Compound & Functional & Remark & Formation energy per atom [eV per atom] \\
\hline
a-Si$_{25}$La$_{10.7}$O$_{61.1}$N$_{3.2}$ & ML-r2SCAN & a learned potential made the glass & -3.05 \\